Estimated by a model fitted to DFT

| compound | space group | system | functional | result |
|---|---|---|---|---|
| ZB GaAs | - | substitutional Lu on the Ga site and O substituting for As on neighbouring sites | ML-estimated HSE06 | energy lowering upon pairing, Lu_Ga(0) + O_As(-1) → Lu_Ga–O_As(-1) 1.06 eV |
| silicon | - | nearest-neighbour configuration of the Li interstitial and interstitial Cr | estimated HSE06 | binding energy (positive if they attract) (Cr_i(0) + Li_i(+1) → Cr_i–Li_i(+1)) 0.34 eV |
| polar orthorhombic HfO2 | - | fluorine at an oxygen site next to a nitrogen interstitial | estimated HSE06 | stabilization energy of the pair in F_O(+1) + N_i(+1) → F_O–N_i(+2) 0.01 eV |
| wurtzite GaN | - | Si occupying one N site immediately neighbouring the O-on-N substitution | ML-HSE06 | fixed-charge binding energy for O_N(+1) + Si_N(-1) → O_N–Si_N(0) 0.51 eV |
| θ-Al2O3 | - | F on O's site next to Y on Al's site | ML-HSE06 | binding energy (attraction positive) for F_O(-1) + Y_Al(0) → F_O–Y_Al(-1) 1.21 eV |
| tetragonal SnO | - | Li at an interstitial site as a nearest neighbour of the V_Sn defect | ML-predicted HSE06 | binding energy of the complex formed via v_Sn(-2) + Li_i(+1) → v_Sn–Li_i(-1) 1.48 eV |
| bixbyite In2O3 | - | Ga_O-Ti_In complex | ML-HSE06 | binding energy for Ga_O(0) + Ti_In(+1) → Ga_O–Ti_In(+1) 0.69 eV |
| rutile GeO2 | - | interstitial Cu next to interstitial O | ML-predicted HSE06 | complex binding energy for total charge -1 1.54 eV |
| wurtzite AlN | - | Re_Al-Sc_Al pair | ML-HSE06 | binding energy with the Fermi level at the conduction band's bottom 0.34 eV |
| C | Fd-3m | K atom at an interstitial site beside Ge replacing a C atom | surrogate HSE06 | binding energy (attraction positive) for Ge_C(0) + K_i(+1) + 2 e⁻ → Ge_C–K_i(-1) -0.1 eV |
| zinc-blende ZnS | F-43m | nitrogen in place of one sulfur atom next to an extra, interstitial zinc atom | ML-estimated HSE06 | binding energy (Fermi level at the valence band's top) 1.35 eV |
| zinc-blende InP | - | complex of a Se_P substitution and an extra, interstitial F atom | ML-estimated HSE06 | equilibrium binding energy at the valence band's top -0.23 eV |
| wurtzite BeO | - | substitutional C on the O site directly beside an extra Li atom between lattice sites | ML-estimated HSE06 | fixed-charge binding energy (q = -1) 2.51 eV |
| m-ZrO2 | - | single Mg atom replacing Zr immediately neighbouring a vacant Zr site | ML-estimated HSE06 | binding energy associated with Mg_Zr(-2) + v_Zr(-2) → Mg_Zr–v_Zr(-4) 0.16 eV |
| monoclinic Ga2O3 | - | complex of the C_O substitutional defect and the Na_i defect at nearest-neighbour separation | estimated HSE06 | binding energy in the neutral charge state 0.74 eV |
| α-quartz SiO2 | - | I on O's site next to interstitial O | ML-HSE06 | pair binding energy for a Fermi level at the conduction band's bottom 1.9 eV |